# Learned estimates of DFT results for materials that may not exist (not calculations)

crystal & symmetry & case & functional & remark & result \\
\hline
amorphous hafnium scandium oxynitride (Hf$_{0.85}$Sc$_{0.15}$O$_{1.73}$N$_{0.13}$) & - & - & ML-r2SCAN+rVV10 & a learned potential made the glass & formation energy -3.60 eV/atom \\
Hf$_3$SnO$_8$ & P$\bar{4}$m2, #115 & - & ML-r²SCAN & - & electron effective mass 0.60 m_e \\
SiAs & C2/m, #12 & P atom occupying an As lattice site, in the growth that favours it most & ML-r2SCAN+rVV10 with HSE06 band edges & further charges may be stable & formation energy with Fermi level in mid gap -0.01 eV \\
CaY$_6$Te$_8$ & Pmmn, #59 & - & ML-r2SCAN+rVV10 & - & formation energy -1.68 eV/atom \\
SiGe (Ge content 46.875%)/SiGe (Ge content 40.625%) interface, coherently strained to (001)-oriented Si$_{0.71875}$Ge$_{0.28125}$ & - & - & ML-HSE06 + spin-orbit coupling & this method failed a lab check & electron barrier from the first layer into the second -0.03 eV \\
V3Zn2Sb2O16 & I-4 & - & ML-r2SCAN+rVV10 & - & bulk modulus 68 GPa \\
amorphous Ga83Ta17 oxynitride with 22% N & - & - & ML-r²SCAN & a learned potential made the glass & estimated gap with tail states 2.78 eV \\
K4WNp3O12 & Im-3m & - & ML-HSE06 & - & estimated band gap 2.22 eV \\
YAl0.5Sc0.5O3/BiAl0.25Sc0.75O3 on BiAl0.25Sc0.75O3(001) & - & - & an ML model of a dielectric-dependent hybrid + spin-orbit coupling & this method failed a lab check & hole barrier from the first layer into the second -1.05 eV \\
Ag2ZnGeS4 & No. 121 & Ti-for-Ge substitution (TiGe), in the growth that favours it most & ML-r2SCAN with HSE06 band edges & further charges may be stable & formation energy with Fermi level in mid gap 0.35 eV \\
CuZn2InSe4 & I-42m & Sn on In's site, in the growth that favours it most & ML-r2SCAN with HSE06 band edges & further charges may be stable & formation energy with Fermi level in mid gap 0.37 eV \\
Fr$_6$Pt$_2$SCl$_{12}$ & P4/mmm, #123 & at 300 K & ML-r2SCAN+rVV10 & - & isotopically pure lattice thermal conductivity 0.47 W/(m K) \\
crystalline Mo$_3$Zr gate on a-Al$_2$O$_3$ & - & - & ML-r²SCAN & a learned potential made the glass; this method failed a lab check & effective work function 3.95 eV \\
Na$_2$CdSiO$_4$ & I$\bar{4}$, #82 & - & ML-r²SCAN & - & electron effective mass 0.46 m_e \\
BiGaTeO6 & P312 & - & ML-r²SCAN & without LO-TO splitting & highest zone-center phonon 690 cm-1 \\
Sn(110)/ScN(100) interface & - & - & ML-r2SCAN+rVV10 & this method failed a lab check & work of separation 0.85 J/m² \\